At the ML model of a learned potential level, non-crystalline silicon aluminum yttrium oxide (Al/(Si+Al+Y) = 0.21, Y/(Si+Al+Y) = 0.08) shows a density of 2.50 g/cm³.
According to an ML model of a learned potential, non-crystalline silicon aluminum oxide (Si0.97Al0.03O1.985) has a density of 2.19 g/cm³.
According to an ML model of a learned potential, non-crystalline silicon aluminum oxide (Al/(Si+Al) = 0.46) has a density of 2.44 g/cm³.
According to an ML model of a learned potential, non-crystalline GaSiON (24.6 at.% Ga, 15.1 at.% Si, 47.1 at.% O and 13.3 at.% N) has a density of 3.59 g/cm³.
According to an ML model of a learned potential, non-crystalline SbS (atomic ratio Sb:S = 25:75) has a density of 3.38 g/cm³.
At the ML model of a learned potential level, non-crystalline SrGaON (40.9 at.% Sr, 8.4 at.% Ga, 45.1 at.% O and 5.6 at.% N) shows a density of 4.29 g/cm³.
At the ML model of a learned potential level, non-crystalline lanthanum silicon aluminum magnesium oxide (Si/(La+Si+Al+Mg) = 0.28, Al/(La+Si+Al+Mg) = 0.24, Mg/(La+Si+Al+Mg) = 0.17) shows a density of 4.07 g/cm³.
According to an ML model of a learned potential, non-crystalline SiTiMgON (18.9 at.% Si, 14.9 at.% Ti, 2.5 at.% Mg, 50.2 at.% O and 13.4 at.% N) has a density of 3.14 g/cm³.